Output of a DFT surrogate

[ML-r²SCAN+rVV10] BaSrO4 in P2_1/m: shear modulus = 35.9 GPa
[ML-r²SCAN+rVV10 with HSE06 band edges] Cmc2_1 Ca3Ti2O7(100)/F-43m ZnS(100) stack: valence offset (film less substrate) = -1.25 eV
[ML-HSE06] AlInSb2 (1 0 1) in I-42d, from the bulk band edges: ionization energy = 4.79 eV
[ML-LDA] Bi8Ni2Cu2FeMn3 (1 0 0) in Cm: surface energy = 0.72 J/m²
[ML-r²SCAN+rVV10] P2_1 HfZrO4(10-2) [ferroelectric hafnia (210)] with a Fm-3m Al(100) overlayer, lattice match 2 (remark: this method failed a lab check): work of separation = 1.16 J/m²
[ML-r2SCAN] Pd8CuAu3 in P1: formation energy = -0.04 eV per atom
[ML-r²SCAN+rVV10] Pnma CaSc2O4(100) with an Im-3m Na(110) overlayer (remark: this method failed a lab check): work of separation = 0.66 J/m²
[ML-HSE06] BeCaSrP2 in Cmc2_1: predicted band gap = 1.11 eV
[ML-r2SCAN] Re2O7 (perrhenic anhydride) in Cmc2_1, (1 0 0) surface: ionization energy = 9.10 eV
[ML-r2SCAN] Mo13UP9 in P-6m2: plasma frequency = 2.24 eV
[ML-r²SCAN+rVV10] Al0.86Si0.08N0.06 glass (density 2.609 g/cm³) (remark: a learned potential made the glass): formation energy = 0.06 eV/atom
[ML-HSE06] BeNi2P2 in P6_3/mmc: predicted band gap = 0.00 eV